Vacancy-mediated silver self-diffusion in HfFe4Ag in #216 (path: the easiest) was studied in ML-r²SCAN on a learned potential's paths, where its migration barrier equals 1.51 eV. Vacancy-mediated sodium self-diffusion in Na2AgSb in #63 (ion charge: 2, path: the easiest) was studied in ML-HSE06 on a learned potential's paths, where its migration barrier equals 0.33 eV.